Machine-learning estimates, not calculations

| Crystal | Symmetry | System | Functional | Pairing energy for Cu_{Si}²⁻ + Be_{i}²⁺ -> (Cu_{Si}–Be_{i})⁰ (energy cost of separating the pair) [eV] |
|---|---|---|---|---|
| alpha-quartz SiO2 | P3221 | Cu on Si's site next to interstitial Be | ML-HSE06 | 4.31 |